ML estimates for materials that may not exist

We ran ML-r2SCAN+rVV10 on Hf(0001) on ZnGa2O4(001) (spinel structure) (remark: this method failed a lab check) and found that its work of separation is 2.99 J/m^2. We ran ML-DFT-r2SCAN on HfPt<sub>3</sub>Al (C2/m) and found that its ρ(300 K) is 20.9 uOhm cm. When InGa<sub>7</sub>Ge<sub>4</sub>Pt<sub>20</sub> (P4/mmm) is calculated with ML-DFT-r2SCAN, the plasma energy is 3.43 eV. When Sn<sub>2</sub>HgTe<sub>2</sub>S (Cmc2<sub>1</sub>) is calculated with ML-r2SCAN+rVV10, the direction-averaged phonon thermal conductivity of the isotopically pure crystal at 300 K from the Boltzmann transport equation with r2SCAN is 0.51 W/(m K). When Cr<sub>3</sub>TeO<sub>8</sub> (P6<sub>3</sub>mc) is calculated with ML-r2SCAN+U, the average electron effective mass is 6.1 m0. When Sr<sub>2</sub>C<sub>3</sub>O<sub>8</sub> (I-4m2) is calculated with ML-DFT-r2SCAN, the incompressibility is 60 GPa. When Sm<sub>3</sub>Ru<sub>2</sub>Sn<sub>4</sub> (C2/m) is calculated with ML-DFT-r2SCAN, the ρ(300 K) is 81 uOhm cm. When amorphous Ti88Zn12 oxide is calculated with ML-r2SCAN+rVV10 (remark: a learned potential made the glass), the density ρ is 4.09 g/cm^3. When the (001) surface of Ga4NiPdRh6 (P4/nmm) is calculated with ML-DFT-r2SCAN, the E<sub>vac</sub> − E<sub>F</sub> is 4.66 eV. When Sc3SbAs (P4/nmm) is calculated with ML-DFT-r2SCAN, the plasma energy is 2.63 eV. When the (011) surface of BaSn<sub>2</sub>O<sub>3</sub> (P-1) is calculated with ML-DFT-r2SCAN, the γ<sub>surf</sub> is 0.33 J/m^2. We ran ML-r2SCAN+rVV10 on Ag2MgAs2 (P4/mbm) and found that its incompressibility is 77 GPa. When amorphous titanium germanium oxide (Ti<sub>0.71</sub>Ge<sub>0.29</sub>O<sub>2</sub>) is calculated with ML-DFT-r2SCAN (remark: a learned potential made the glass), the static relative permittivity is 19.1. When aluminum oxyfluoride (P4<sub>1</sub>2<sub>1</sub>2) is calculated with ML-r2SCAN+rVV10, the average electron effective mass is 0.48 m0. We ran ML-DFT-r2SCAN on Y<sub>5</sub>Mn<sub>14</sub>Al<sub>21</sub>Si<sub>7</sub>Ge<sub>4</sub> (Fd-3m) and found that its plasma energy is 1.55 eV. We ran ML-DFT-r2SCAN on Sr3Ga2Ge4P2O19 (C2) (remark: without LO-TO splitting) and found that its top zone-centre optical mode is 1048 cm-1. We ran ML-DFT-r2SCAN on a neutral missing boron atom in hafnium diboride (P6/mmm) (B-rich) and found that its defect formation energy is 3.09 eV. When amorphous SiO<sub>2</sub>/HfO<sub>2</sub> with a mixed-oxide dipole layer (50% Ca, 50% Sn) is calculated with ML-DFT-r2SCAN (remark: a learned potential made the glass; this method failed a lab check; the HfO2 is largely crystalline), the ΔV<sub>th</sub> is -0.467 V. We ran ML-DFT-r2SCAN on ScHfFeAl (P4mm) and found that its estimated electronic band gap is 0.00 eV. We ran ML-DFT-HSE06 on an aluminum atom occupying a zinc lattice site in zinc pyroarsenate (C2/c) (remark: further charges may be stable) and found that its ε(0/+1) − E<sub>v</sub> is 3.90 eV. When the (011) surface of Y<sub>3</sub>Ni<sub>6</sub>Al<sub>2</sub> (P-1) is calculated with ML-DFT-r2SCAN, the E<sub>vac</sub> − E<sub>F</sub> is 3.11 eV. When Sb(0001) on KTaO3(110) (cubic perovskite structure) is calculated with ML-r2SCAN+rVV10 with HSE06 band edges, the n-type barrier height is -0.11 eV. When Rb<sub>4</sub>KCuSb<sub>2</sub> (R-3m) is calculated with ML-r2SCAN+rVV10, the average electron effective mass is 0.224 m0. When amorphous Fe-Ti-B-Sn (35 at.% Ti, 19 at.% B and 5 at.% Sn, balance Fe) is calculated with ML-DFT-r2SCAN (remark: a learned potential made the glass), the per-atom formation energy is -0.10 eV/atom.